Approximate values from a learned model for known or invented materials:

[ML-r2SCAN meta-GGA] CrMn on amorphous Al2O3 (remark: a learned potential made the glass; this method failed a lab check): effective work function = 4.17 eV
[ML-r2SCAN meta-GGA] IrSc/a-HfO2, with 7 O/nm² at the interface (remark: a learned potential made the glass): unrelaxed work of separation = 3.96 J/m²
[ML-HSE06 hybrid DFT] LaSiPNF (space group R3): electronic permittivity = 6.43
[ML-r2SCAN+rVV10] B5Sb3Se3 (space group Pmm2): mean lattice thermal conductivity with one isotope of each element at 300 K by the Boltzmann equation in r2SCAN = 58 W/(m K)
[ML-r2SCAN meta-GGA] SrTi4(VO4)6 (space group R-3) (remark: without LO-TO splitting): top optical phonon = 1041 cm⁻¹
[ML-r2SCAN+rVV10] La5InTe8 (space group I-4): estimated band gap = 0.89 eV
[ML-r2SCAN+rVV10] Na2Sn(OH)6 (space group R-3): mean electron mass = 0.46 electron masses
[ML-r2SCAN meta-GGA] Sr3Ga2O6 (space group C2/c): shear modulus = 35.7 GPa
[ML-DFT (PBEsol)] Mg3TiW6Rh8 (space group P2_1): estimated band gap = 0.00 eV
[ML-HSE06 hybrid DFT] RbHoF4 (space group Pnma): electronic permittivity = 2.20
[ML-r2SCAN+U] Li2NiMn(PO4)2 (space group P2_1/m): hole mass = 9.2 m_e
[ML-r2SCAN+rVV10 with HSE06 band edges] 1L-α-In2Se3 (tetrahedral In down) supported on NbN(100) (remark: this method failed a lab check): electron barrier = 0.00 eV
[ML-r2SCAN meta-GGA] Hf6Sn2Pb7C3 (space group P1): estimated band gap = 0.00 eV
[ML-r2SCAN+rVV10] F-43m ZnTe(110) on Pmc21 AlGaN2(010) [wurtzite (10-10)], fit 4 (remark: this method failed a lab check): work of separation = 0.85 J/m²
[an ML model of a dielectric-dependent hybrid + spin-orbit coupling] KTa0.75Nb0.25O3/PbZr0.25Ge0.75O3 on Ba0.5Sr0.5Zr0.25Ge0.75O3(001) (remark: this method failed a lab check): hole barrier from the first layer into the second = -0.89 eV
[ML-r2SCAN meta-GGA] amorphous Si84Hf6B6Ti4 oxide (remark: a learned potential made the glass): static dielectric constant = 4.34
[ML-r2SCAN meta-GGA] GaY/a-SiO2 (remark: a learned potential made the glass; this method failed a lab check): effective work function = 3.27 eV
[ML-r2SCAN+rVV10 with HSE06 band edges] TiAl(101) on CaTiO3(100) (orthorhombic perovskite structure): electron barrier = -0.02 eV
[ML-r2SCAN+rVV10 with HSE06 band edges] 1L-HfS2 supported on Sb(0001) (remark: this method failed a lab check): electron barrier = 0.24 eV
[ML-r2SCAN meta-GGA] Ca2NF (space group P-3): bulk modulus = 71 GPa
[ML-HSE06 + spin-orbit coupling] Zn0.75Mg0.25O/Al0.6875In0.3125N heterojunction, coherently strained to (0001)-oriented Al0.0625Ga0.9375N (remark: this method failed a lab check): hole barrier from the first layer into the second = -0.07 eV
[ML-r2SCAN, quasi-harmonic to first order] Ni2PdSi (space group Cmcm): mean linear thermal expansion at 300 K by r2SCAN = 11.7 10⁻⁶/K
[ML-r2SCAN meta-GGA] KBi(SO4)2 (space group R32): electronic permittivity = 2.86
[ML-r2SCAN meta-GGA] ScTe14Nb (space group Cmmm): plasma frequency = 3.42 eV